Surrogate-model predictions

P42/m PdS(001) on P42/mnm NiF2(100) / ML-predicted r2SCAN+rVV10 / interfacial work of separation 0.48 J m⁻²
Rh(001)/InTaO4(−111) interface / ML-predicted r2SCAN+rVV10 (remark: this method failed a lab check: a work of adhesion's change between two substrates) / interfacial work of separation 1.64 J m⁻²
Fm-3m Ag(110) on Fm-3m YH2(110) / ML-predicted r2SCAN+rVV10 / interfacial work of separation 1.64 J m⁻²
trigonal CaZn2P2(0001)/tetragonal BaS3(101) interface / ML-predicted r2SCAN+rVV10 / interfacial work of separation 0.51 J m⁻²
Ta(110)/SrVO3(110) interface / ML-predicted r2SCAN+rVV10 (remark: this method has passed no lab check, and failed one on pairs that react) / interfacial work of separation 2.75 J m⁻²
I4/mmm In(101) on P4/mmm TaRu(111) / ML-predicted r2SCAN+rVV10 / interfacial work of separation 3.14 J m⁻²
B27-TiB(001)/cubic HfW2(110) interface / ML-predicted r2SCAN+rVV10 / interfacial work of separation 5.14 J m⁻²
tetragonal TaO2(110)/hexagonal Pt2B(0001) interface / ML-predicted r2SCAN+rVV10 / interfacial work of separation 2.02 J m⁻²
Mn5Si3-type Y5Si3(10-10)/fcc Cu(100) interface / ML-predicted r2SCAN+rVV10 / interfacial work of separation 3.03 J m⁻²
I4/mcm Hf2Ge(112) on P-421m BaTe3(101) / ML-predicted r2SCAN+rVV10 (remark: this method failed a lab check: work of separation) / interfacial work of separation 2.17 J m⁻²
hexagonal Ru7B3(10-10)/orthorhombic ScAlO3(100) interface / ML-predicted r2SCAN+rVV10 (remark: this method failed a lab check: work of separation) / interfacial work of separation 1.98 J m⁻²
cubic NbRuSb(110)/antifluorite Mg2Si(110) interface / ML-predicted r2SCAN+rVV10 / interfacial work of separation 2.53 J m⁻²
orthorhombic YGe(001)/hexagonal Re(10-10) interface / ML-predicted r2SCAN+rVV10 / interfacial work of separation 3.05 J m⁻²
cubic Ge(111)/hexagonal GaN(10-10) interface / ML-predicted r2SCAN+rVV10 / interfacial work of separation 1.66 J m⁻²
Ba(110) on CaTiO3(100) (orthorhombic perovskite structure) / ML-predicted r2SCAN+rVV10 (remark: this method failed a lab check: a work of adhesion's change between two substrates) / interfacial work of separation 1.03 J m⁻²
perovskite GdScO3(100)/orthorhombic LaFeO3(100) interface / ML-predicted r2SCAN+rVV10 / interfacial work of separation 3.08 J m⁻²